Estimated by a model fitted to DFT

With ML-predicted r2SCAN+rVV10, we obtain for Pca21 HfO2(210) on R-3 ZnSnF6(01-12) a work of separation of 1.21 J/m².

Calculations on Fm-3m Cu(110) on F-43m CdSe(110) with ML-predicted r2SCAN+rVV10 (remark: this method failed a lab check: work of separation) yield a work of separation of 1.5 J/m².

Calculations on the VRh$_3$(111)/Mg$_2$Ge(111) interface with ML-predicted r2SCAN+rVV10 (remark: this method failed a lab check: work of separation) yield a work of separation of 2.24 J/m².

With ML-predicted r2SCAN+rVV10, we obtain for the Sr$_3$BiN(110)/Lu$_2$WO$_6$(001) interface a work of separation of 1.68 J/m².